Estimates for ideal, clean interfaces

formula  theory  remark  work of separation [J m⁻²]
film of FeCo(110) [Pm-3m] on Pt3Ge2(100) [Pnma]  ML-estimated r2SCAN+rVV10  -  3.55
film of HoHg(100) [Pm-3m] on LaTe(100) [Fm-3m]  ML-estimated r2SCAN+rVV10  -  1.48
film of Tm(10-11) [P63/mmc] on MnPt(110) [P4/mmm]  ML-estimated r2SCAN+rVV10  -  3.58
film of Mo3Ga(100) [Pm-3n] on Cu15Si4(100) [I-43d]  ML-estimated r2SCAN+rVV10  -  4.26
MoC(10−11)–Nb(110) interface  ML-estimated r2SCAN+rVV10  this method has passed no lab check, and failed one on pairs that react  4.73
Fm-3m Pb(100) on R-3m BaGeF6(01-12)  ML-estimated r2SCAN+rVV10  this method failed a lab check: work of separation  0.36
film of Ti(10-11) [P63/mmc] on KMnF3(111) [Pm-3m]  ML-estimated r2SCAN+rVV10  this method failed a lab check: work of separation  2.77
film of Be(0001) [P63/mmc] on Ti3AlC2(0001) [P63/mmc]  ML-estimated r2SCAN+rVV10  -  4.39
film of TiGe2(111) [Fddd] on TaON(111) [P21/c]  ML-estimated r2SCAN+rVV10  this method failed a lab check: work of separation  1.02
film of PdCoO2(01-12) [R-3m] on MgB7(010) [Imma]  ML-estimated r2SCAN+rVV10  this method failed a lab check: work of separation  2.53
film of HfMo2(100) [Fd-3m] on Y2MoO6(100) [C2/c]  ML-estimated r2SCAN+rVV10  this method failed a lab check: work of separation  3.41
film of Y5Ge3(10-10) [P63/mcm] on TaRuSb(110) [F-43m]  ML-estimated r2SCAN+rVV10  this method failed a lab check: work of separation  2.78
film of PrCd(111) [Pm-3m] on W2C(010) [Pbcn]  ML-estimated r2SCAN+rVV10  -  3.57
film of Rb2SnCl6(100) [Fm-3m] on Ca3SnO(110) [Pm-3m]  ML-estimated r2SCAN+rVV10  -  1.48
film of VB2(10-12) [P6/mmm] on Fe3Al(100) [Fm-3m]  ML-estimated r2SCAN+rVV10  -  5.51
film of La(100) [Fm-3m] on InTe(110) [Fm-3m]  ML-estimated r2SCAN+rVV10  -  2.06
film of TiTe2(0001) [P-3m1] on Cu2SiSe3(010) [Cc]  ML-estimated r2SCAN+rVV10  this method failed a lab check: work of separation  0.23
film of LaRh2(111) [Fd-3m] on Si(100) [Fd-3m]  ML-estimated r2SCAN+rVV10  this method failed a lab check: work of separation  3.34
film of Pt3Ge2(100) [Pnma] on Ni3C(11-23) [R-3c]  ML-estimated r2SCAN+rVV10  -  3.33
P63/mmc Zr3Al3C5(0001) on Pm-3m YPt3(100)  ML-estimated r2SCAN+rVV10  -  4.37
film of LaNi2(100) [Fd-3m] on LiC(011) [Immm]  ML-estimated r2SCAN+rVV10  this method failed a lab check: work of separation  1.62
film of PtSn(10-11) [P63/mmc] on Cs2P3(001) [Fmmm]  ML-estimated r2SCAN+rVV10  this method failed a lab check: work of separation  0.53
film of LaMg2(111) [Fd-3m] on Co2Al9(101) [P21/c]  ML-estimated r2SCAN+rVV10  -  2.8
film of Ti(10-11) [P63/mmc] on MgPd(111) [Pm-3m]  ML-estimated r2SCAN+rVV10  -  3.58